Q: What does ML-r2SCAN+rVV10 with HSE06 band edges give for the VS2/1L-MoSi2N4 contact (remark: this method failed a lab check)?
A: The n-type Schottky barrier is 1.9 eV.

Task: estimate the ML-r²SCAN result for the Ba3B2O6 (012) surface (space group Pnnm, orthorhombic) (from the bulk band edges).
Answer: VBM depth below vacuum 4.2 eV

Task: estimate the ML-HSE result for La4GeAsTe2 (space group R-3m, rhombohedral).
Answer: predicted band-gap energy 0.0 eV

Q: What does ML-r2SCAN+rVV10 with HSE06 band edges give for CaF2(111) [Fm-3m] covered by InSe(0001) [P-6m2]?
A: The ΔE_v (film relative to the substrate) is 4.0 eV.

Q: What does ML-r2SCAN+rVV10 give for Ti2LaTeAs4 (space group Immm, orthorhombic)?
A: The predicted band-gap energy is 0.0 eV.

Task: estimate the ML-r2SCAN+rVV10 result for melt-quenched amorphous Si0.92Hf0.08O2 (remark: a learned potential made the glass).
Answer: mass density 2.7 g/cc

Q: What does ML-r²SCAN give for Y3AgSeS4 (space group P-1) (at 300 K)?
A: The monoisotopic lattice thermal conductivity is 1.3 W m⁻¹ K⁻¹.

Task: estimate the ML-r²SCAN result for the GeBrF (010) surface (space group Pna2_1, orthorhombic).
Answer: VBM depth below vacuum 6.9 eV

Task: estimate the ML-r2SCAN with HSE06 band edges result for Ca on Sb's site in CaSbS2Cl (space group Pnma) (in the growth that favours it most) (remark: further charges may be stable).
Answer: formation energy with the Fermi level at midgap 0.5 eV

Task: estimate the ML-r2SCAN+rVV10 with HSE06 band edges result for the TaN(110)/1L-α-In2Se3 (octahedral In down) contact (remark: this method failed a lab check).
Answer: n-type Schottky barrier 0.1 eV

Q: What does ML-r²SCAN give for AgNi5Se (space group P4/mmm, tetragonal)?
A: The shear modulus is 53 GPa.

Q: What does an ML model of a dielectric-dependent hybrid with spin–orbit coupling give for the β-Ga0.5Al1.5O3–β-Al1.25In0.5Ga0.25O3 heterointerface (substrate: β-Al0.75Ga1.25O3(010)) (remark: this method failed a lab check)?
A: The ΔE_v (first layer relative to the second layer) is 0.0 eV.

Q: What does ML-HSE give for the Al2Ga2Au3CuTe8 (201) surface (space group P-4, tetragonal) (from the bulk band edges)?
A: The VBM depth below vacuum is 5.2 eV.

Task: estimate the ML-r²SCAN result for the WMg2BaN4 (102) surface (space group I-42m, tetragonal) (from the bulk band edges).
Answer: VBM depth below vacuum 3.8 eV

Q: What does ML-r²SCAN give for Ni4Mg4TmAs4H4 (space group R-3m, rhombohedral) (remark: 4f levels left out)?
A: The predicted band-gap energy is 0.0 eV.

Q: What does ML-r²SCAN give for a neutral Sn vacancy in Rh2CrSn (space group Fm-3m) (Sn-rich)?
A: The E_form is 2.9 eV.

Task: estimate the ML-r2SCAN+rVV10 result for ScBeAsO (space group R3, rhombohedral).
Answer: E_form -2.0 eV per atom

Q: What does ML-r²SCAN give for HgGa3AlS3 (space group P2/c, monoclinic)?
A: The intrinsic resistivity at 300 K is 52 μΩ·cm.

Task: estimate the ML-r²SCAN result for PtSmGe2 (space group Immm, orthorhombic) (remark: without LO-TO splitting).
Answer: highest optical phonon frequency at Γ 251 cm-1

Q: What does ML-r²SCAN give for the O impurity in Pt at T = 600 K?
A: The ΔG_seg at grain boundaries is -0.5 eV.

Task: estimate the ML-r²SCAN result for melt-quenched amorphous Ge55Se21Te24 (remark: a learned potential made the glass).
Answer: static dielectric constant 26

Q: What does ML-r2SCAN+rVV10 give for Gd2BaKONI4 (space group C2/m, monoclinic)?
A: The predicted band-gap energy is 2.2 eV.

Q: What does ML-r²SCAN give for melt-quenched amorphous Si0.77Ta0.23OxNy (N/(N+O) = 0.27) (remark: a learned potential made the glass)?
A: The predicted band gap (tail states included) is 2.5 eV.

Q: What does ML-r²SCAN give for NiBaSi (space group Cmce, orthorhombic)?
A: The E_form is -0.5 eV per atom.